Estimates for ideal, clean interfaces

Cmcm ZrSi2(001) on Pnma Ba3GeO(010) by estimated r²SCAN+rVV10 (remark: this method failed a lab check: work of separation) => interface separation energy 1.15 J m⁻²
Cmcm CaTi<sub>2</sub>O<sub>4</sub>(001)/R-3c AlF<sub>3</sub>(01-12) by estimated r²SCAN+rVV10 (remark: this method failed a lab check: work of separation) => interface separation energy 1.23 J m⁻²
TaB(111) with a Sr(111) overlayer by estimated r²SCAN+rVV10 (remark: this method has passed no lab check, and failed one on pairs that react) => work of interfacial separation per unit area 2.07 J m⁻²
Im-3m Na(110)/Fm-3m GeTe(100) by estimated r²SCAN+rVV10 (remark: this method failed a lab check: work of separation) => interface separation energy 0.81 J m⁻²
P2<sub>1</sub>/m TaSe<sub>3</sub>(10-2)/Immm K<sub>2</sub>PtS<sub>2</sub>(001) by estimated r²SCAN+rVV10 (remark: this method failed a lab check: work of separation) => interface separation energy 0.47 J m⁻²
P6<sub>3</sub>mc MgTe(11-20)/R-3c LaAlO<sub>3</sub>(01-12) by estimated r²SCAN+rVV10 => interface separation energy 1.55 J m⁻²
P6<sub>2</sub>22 TaGe<sub>2</sub>(10-11)/Pbcn BiVO<sub>4</sub>(010) by estimated r²SCAN+rVV10 (remark: this method failed a lab check: work of separation) => interface separation energy 0.93 J m⁻²
Pm-3m YZn(110)/Fm-3m NdSe(100) by estimated r²SCAN+rVV10 => interface separation energy 1.3 J m⁻²
P6222 NbGe2(0001) on P-3m1 Mg3Sb2(01-11) by estimated r²SCAN+rVV10 (remark: this method failed a lab check: work of separation) => interface separation energy 1.12 J m⁻²
Fm-3m Co<sub>2</sub>MnGe(110)/Pm-3m HfRu(110) by estimated r²SCAN+rVV10 => interface separation energy 4.34 J m⁻²
BaSO<sub>4</sub>(100) with a Zn(0001) overlayer by estimated r²SCAN+rVV10 (remark: this method failed a lab check: a work of adhesion's change between two substrates) => work of interfacial separation per unit area 0.33 J m⁻²
P6<sub>3</sub>/mmc Mg(0001)/P6<sub>3</sub>/mmc Ta<sub>2</sub>AlC(0001) by estimated r²SCAN+rVV10 => interface separation energy 3.55 J m⁻²
NaF(110) with a Cu(111) overlayer by estimated r²SCAN+rVV10 (remark: this method failed a lab check: a work of adhesion's change between two substrates) => work of interfacial separation per unit area 0.54 J m⁻²
MoN(10−10) with a CuPd(110) overlayer by estimated r²SCAN+rVV10 (remark: this method has passed no lab check, and failed one on pairs that react) => work of interfacial separation per unit area 2.52 J m⁻²
P6<sub>3</sub>/mmc Ti(10-10)/R-3m BaTiF<sub>6</sub>(01-12) by estimated r²SCAN+rVV10 (remark: this method failed a lab check: work of separation) => interface separation energy 1.55 J m⁻²
CoSi<sub>2</sub>(111) with a Zn(0001) overlayer by estimated r²SCAN+rVV10 (remark: this method has passed no lab check, and failed one on pairs that react) => work of interfacial separation per unit area 1.97 J m⁻²
Fd-3m SrPd<sub>2</sub>(111)/P6<sub>3</sub>/mmc InGaO<sub>3</sub>(0001) by estimated r²SCAN+rVV10 (remark: this method failed a lab check: work of separation) => interface separation energy 1.82 J m⁻²
I-42m V3S(110) on Fm-3m TaC(100) by estimated r²SCAN+rVV10 => interface separation energy 3.79 J m⁻²
P6/mmm LaZn<sub>5</sub>(11-21)/R-3m KPrTe<sub>2</sub>(10-14) by estimated r²SCAN+rVV10 (remark: this method failed a lab check: work of separation) => interface separation energy 0.94 J m⁻²
I4/mcm Co<sub>2</sub>B(110)/P4/mmm NbIr(100) by estimated r²SCAN+rVV10 => interface separation energy 4.96 J m⁻²
Fm-3m Co<sub>2</sub>FeAl(110)/P4<sub>2</sub>/mnm IrO<sub>2</sub>(100) by estimated r²SCAN+rVV10 => interface separation energy 3.24 J m⁻²
I4/mmm In(110) on P63/mcm Sc5Si3(0001) by estimated r²SCAN+rVV10 => interface separation energy 2.16 J m⁻²
Pnma CaTiO<sub>3</sub>(010)/P-43m Cu<sub>3</sub>NbS<sub>4</sub>(100) by estimated r²SCAN+rVV10 => interface separation energy 1.03 J m⁻²
Pnma SrRuO<sub>3</sub>(010)/Pnma Ba<sub>3</sub>GeO(010) by estimated r²SCAN+rVV10 (remark: this method failed a lab check: work of separation) => interface separation energy 2.34 J m⁻²
Pnma NiGe(011)/I4<sub>1</sub>md NbAs(001) by estimated r²SCAN+rVV10 => interface separation energy 3.66 J m⁻²
Fm-3m Pt(111)/P3<sub>1</sub>21 GeO<sub>2</sub>(10-10) by estimated r²SCAN+rVV10 (remark: this method failed a lab check: work of separation) => interface separation energy 2.63 J m⁻²
P-62m TaN(10-10)/I4/m Nb<sub>21</sub>S<sub>8</sub>(110) by estimated r²SCAN+rVV10 => interface separation energy 4.72 J m⁻²
Pnma Cr<sub>3</sub>C<sub>2</sub>(101)/P6<sub>3</sub>/mmc Nb<sub>2</sub>AlC(0001) by estimated r²SCAN+rVV10 => interface separation energy 5.26 J m⁻²
R-3c InF<sub>3</sub>(10-14)/I4<sub>1</sub>/a CaMoO<sub>4</sub>(001) by estimated r²SCAN+rVV10 => interface separation energy 1.19 J m⁻²
P6/mmm ZrB<sub>2</sub>(11-20)/P2/c GdTaO<sub>4</sub>(001) by estimated r²SCAN+rVV10 (remark: this method failed a lab check: work of separation) => interface separation energy 1.76 J m⁻²
P2<sub>1</sub>/m NbSe<sub>3</sub>(10-1)/Immm CsS(101) by estimated r²SCAN+rVV10 (remark: this method failed a lab check: work of separation) => interface separation energy 0.25 J m⁻²
Pm-3m LuPd(111)/I4/mmm Sr<sub>4</sub>P<sub>2</sub>O(101) by estimated r²SCAN+rVV10 (remark: this method failed a lab check: work of separation) => interface separation energy 1.58 J m⁻²